Surrogate-model predictions

ML-estimated HSE predicts that a Li<sub>Al</sub>-I<sub>N</sub> pair in aluminum nitride (AlN) has an E<sub>b</sub> ((I<sub>N</sub>–Li<sub>Al</sub>)<sup>0</sup> from I<sub>N</sub><sup>2+</sup> + Li<sub>Al</sub><sup>2-</sup>, positive means attraction) of 3.33 eV.